Surrogate-model predictions for materials that may not exist:

Calculations on Ge$_2$Mg$_3$O$_9$Ti in P$\bar{3}$m1 with ML-DFT (r2SCAN) yield a hydrostatic bulk modulus of 208 GPa.